formula & symmetry & case & theory & result \\
\hline
I41/amd HfSiO4(101) on P-3m1 Mg3Nb6O11(11-20) & - & - & ML-r2SCAN+rVV10 with HSE06 band edges & valence band step from the substrate to the film -4.04 eV \\
monoclinic La$_2$MgNbO$_6$ & P2$_1$/c, no. 14 & (11$\bar{1}$) face & ML-r²SCAN & valence band maximum below the vacuum level 2.78 eV \\
cubic HfCoAs & F$\bar{4}$3m, no. 216 & at T = 300 K & ML-r²SCAN & lattice contribution to thermal conductivity in the isotopically pure limit 21.1 W m⁻¹ K⁻¹ \\
tetragonal Lu$_2$ZnS$_4$ & P4$_2$/nnm, no. 134 & - & ML-r²SCAN & clamped-ion permittivity ε$_∞$ computed with the r2SCAN functional 5.72 \\